Q: What does ML-r2SCAN give for Sr2Ir3MgSi4 [P-4m2, no. 115]?
A: The estimated band gap is 0.00 eV.

Task: estimate the ML-r²SCAN+rVV10 result for amorphous Nb37Si29Ti29Ta5 oxide (remark: a learned potential made the glass).
Answer: Young's modulus 75 GPa

Task: estimate the ML-HSE06 result for a Ni-for-Ga substitution in Ga2TeS2 [I41md, no. 109] (remark: further charges may be stable).
Answer: transition level above valence band (0/-1) 0.51 eV

Task: estimate the ML-r2SCAN result for La6Au3N2 [I4/mmm].
Answer: bulk modulus 69 GPa